Pb3(PO4)F3 (R3m, No. 160) by ML-r2SCAN+rVV10 => predicted band gap 4.3 eV
amorphous Zr39Ti24Y21Al16 oxide by ML-r2SCAN+rVV10 (remark: a learned potential made the glass) => Young's modulus 131 GPa
CaPd5Ga7 (Imm2, No. 44) by ML-r²SCAN => bulk modulus 120 GPa
rhombohedral IrF3(01-12) deposited on ScIn3(112) [I4/mmm] by ML-r2SCAN+rVV10 (remark: this method failed a lab check) => work of separation 2.6 J/m²
Sr2ZnO3 (C2/c, No. 15), O diffusion via vacancies, ion charge: -2, path: the easiest by ML-r2SCAN on a learned potential's paths => migration barrier 0.6 eV
phosphorus trioxide (P-31m, No. 162) by ML-HSE06+D3 => formation energy -1.6 eV per atom
Ti3C2Cl2/1L-SnS by ML-r2SCAN+rVV10 => unrelaxed work of separation 0.3 J/m²
Sr2Ir4SnAs3 (P-4m2), (001) surface by ML-r²SCAN => surface energy 0.9 J/m²